CuCeBr₆ [C2/m, #12]; ML-r2SCAN+rVV10 shifted to the HSE06 gap; refractive index n (λ → ∞) 2.2
V₂Sr₃Li₂O₇Cl₄ [C2/m, #12]; ML-r2SCAN shifted to the HSE06 gap; refractive index n (λ → ∞) 1.8
ordered Ba₀.₅Ca₀.₅Te [R3̄m, #166]; ML-r2SCAN+rVV10 shifted to the HSE06 gap; refractive index n (λ → ∞) 2.4
MgZn3O4 [P4mm]; ML-r2SCAN shifted to the HSE06 gap; refractive index n (λ → ∞) 1.9
NaBa4Bi2As [P4/mmm]; ML-r2SCAN shifted to the HSE06 gap with spin–orbit coupling; refractive index n (λ → ∞) 3.3
La6N3O4Cl [Pnma]; ML-r2SCAN shifted to the HSE06 gap; refractive index n (λ → ∞) 2.3
USr₂Na₂Se₆ [Fddd, #70]; ML-r2SCAN+rVV10 shifted to the HSE06 gap; refractive index n (λ → ∞) 2.4
RhYbNa₂BaF₁₀ [Imma, #74]; ML-r2SCAN shifted to the HSE06 gap; refractive index n (λ → ∞) 1.48